Machine-learning estimates, not calculations

diamond, nearest-neighbor pair of a vacancy on the C site and Zn replacing a C atom by estimated HSE06 => binding energy (positive if they attract) (Fermi level at the conduction band's bottom) 4.84 eV
In2O3 (Ia-3), Ag interstitial with charge +2, bixbyite by surrogate r2SCAN => kinetic barrier to long-range diffusion 0.85 eV
monoclinic HfO2, P at a site normally held by O immediately neighbouring In occupying one Hf site by ML-HSE06 (remark: shallow levels aren't counted) => +4/+2 charge-state transition energy above the VBM 2.17 eV
alpha-quartz SiO2, complex of B substituting for Si and an extra, interstitial O atom by ML-HSE06 (remark: shallow levels aren't counted) => energy of the 0/-1 transition below the conduction band bottom 4.53 eV
cuprite Cu2O, nitrogen substituting for oxygen next to sulfur replacing an oxygen atom by estimated HSE06 (remark: shallow levels aren't counted) => ε(+1/0) − E_V 0.4 eV
β-Si3N4, Ga on N's site next to Mg on Si's site by surrogate HSE06 (remark: shallow levels aren't counted) => position of the -3/-4 level above the VBM 5.41 eV
wurtzite ZnO (P63mc), nearest-neighbor pair of a C_i interstitial and niobium at a zinc site by ML-HSE06 => pair binding energy at total charge +4 -1.42 eV
wurtzite GaN (P63mc), Sr_Ga-Zn_Ga pair by ML-HSE06 => binding energy of the -1 complex 0.42 eV
SiC (P63mc), Mg(Si) diffusing via V(Si) in the -4 charge state, 4H by ML-estimated HSE06 => migration enthalpy 3.68 eV
AlN, S in interstitial configuration with charge +2, wurtzite by ML-estimated r2SCAN => hopping barrier for long-range diffusion 1.6 eV
bixbyite Y2O3, P interstitial [-1] by ML-estimated r2SCAN => migration barrier 1.34 eV
diamond cubic Si (Fd-3m), one Si atom in an interstitial position with interstitial Li as its nearest neighbour by ML-HSE06 (remark: shallow levels aren't counted) => +1/0 ionization level above the VBM 0.6 eV
wurtzite BeO (P63mc), Nb-on-Be substitution and N at a site normally held by O side by side by ML-estimated HSE06 => binding energy (positive if they attract) (N_O(-1) + Nb_Be(-2) → N_O–Nb_Be(-3)) -0.66 eV
bulk 2H-MoS2, Al on Mo's site next to Ti on Mo's site by ML-HSE06 => binding energy (positive if they attract) (between neutral defects) 0.2 eV
fluorite-type CoSi2, Cu_Si bound to a nearest-neighbour Si vacancy by surrogate r2SCAN => hopping barrier for long-range diffusion 1.68 eV
cubic Sc2O3 (Ia-3), W_Sc-C_i complex by ML-predicted HSE06 => binding energy of the pair in charge state +2 0.99 eV